{"compound": "YGaI homobilayer", "method": "ML-r2SCAN+rVV10", "remark": "this method failed a lab check", "work of separation [J/m²]": 0.24}
{"compound": "Zr₇Hf₈LaC₁₂", "space_group": "C2/c", "system": "neutral C vacancy defect (VC), C-rich", "method": "ML-r2SCAN", "formation energy [eV]": 2.2}
{"compound": "ScZrRhIr", "space_group": "F-43m", "method": "ML-r2SCAN", "shear modulus [GPa]": 35}
{"compound": "Be₅Ti₄Ge₃", "space_group": "Amm2", "method": "ML-r2SCAN", "formation energy [eV per atom]": -0.5}
{"compound": "ScOs2Sb", "space_group": "Fm-3m", "method": "ML-r2SCAN", "plasma frequency [eV]": 1.2}
{"compound": "GaHSe", "space_group": "Cm", "system": "(110) surface, from the bulk band edges", "method": "ML-HSE06", "ionization potential [eV]": 6.3}
{"compound": "SnLi₂Cl₆", "space_group": "R3̄", "method": "ML-DD-RSH-CAM with spin-orbit coupling", "predicted band gap [eV]": 6.4}
{"compound": "amorphous (La₂O₃)₀.₇₂₄(SrO)₀.₂₇₆", "method": "ML-r2SCAN+rVV10", "remark": "a learned potential made the glass", "density [g/cm³]": 5.9}